Crystal	Symmetry	Functional	Shear modulus [GPa]
Li4Ti3Pd8W9S4	Fd-3m, No. 227	ML-DFT (PBEsol)	68
Sr2Cu	Pnnm, No. 58	ML-DFT (r2SCAN)	10
Hf2Ti6N7	Fm-3m, No. 225	ML-DFT (r2SCAN)	159
Tb2Se4O11	C2/c, No. 15	ML-DFT (r2SCAN)	34
AgSb	Cmcm, No. 63	ML-r²SCAN+rVV10	19
Ca2Pd	Pnma, No. 62	ML-DFT (r2SCAN)	15
LaAlGaNi	Pmma, No. 51	ML-DFT (r2SCAN)	47
Cs2AlTi2BO8	I-42d, No. 122	ML-r²SCAN+rVV10	41
Hg2Cd3GeP2Se4	P-4m2	ML-DFT (r2SCAN)	19
HfTi5B4N4	R-3m, No. 166	ML-DFT (r2SCAN)	217
Ca4Ga7SiNi24	Ama2	ML-DFT (PBEsol)	66
Sc16Al8V3MoAu4	I4/mmm, No. 139	ML-DFT (r2SCAN)	49
C6H6IClKNO3S	P21/c, No. 14	ML-r²SCAN+rVV10	6
CuZr7O16	P1, No. 1	ML-DFT (r2SCAN)	84
Pt8Zn2As	P4/mmm, No. 123	ML-DFT (r2SCAN)	73
Yb5Co4Si14	P21/c, No. 14	ML-DFT (r2SCAN)	80